Surrogate-model predictions

1. film of WSi$_{2}$ (110) (I4/mmm) on TaIr$_{3}$ (100) (Pm-3m): ML-estimated r2SCAN+rVV10 work of separation 5.47 J/m²
2. film of Ir (110) (Fm-3m) on La$_{2}$TiO$_{5}$ (100) (Pnma): ML-estimated r2SCAN+rVV10 (remark: this method failed a lab check: work of separation) work of separation 2.16 J/m²
3. film of LuRh$_{2}$ (110) (Fd-3m) on Au (100) (Fm-3m): ML-estimated r2SCAN+rVV10 work of separation 3.45 J/m²
4. film of Ru (0001) (P6$_{3}$/mmc) on NdTe (100) (Fm-3m): ML-estimated r2SCAN+rVV10 work of separation 2.38 J/m²
5. film of KF (100) (Fm-3m) on ZnCr$_{2}$O$_{4}$ (100) (Fd-3m): ML-estimated r2SCAN+rVV10 work of separation 0.77 J/m²
6. film of YPt$_{2}$ (110) (Fd-3m) on Nb (110) (Im-3m): ML-estimated r2SCAN+rVV10 work of separation 3.94 J/m²
7. film of PbSe (110) (Fm-3m) on TiO$_{2}$ (110) (P4$_{2}$/mnm): ML-estimated r2SCAN+rVV10 work of separation 0.45 J/m²
8. film of GaAs (111)B (F-43m) on BaCu$_{2}$S$_{2}$ (101) (Pnma): ML-estimated r2SCAN+rVV10 work of separation 0.96 J/m²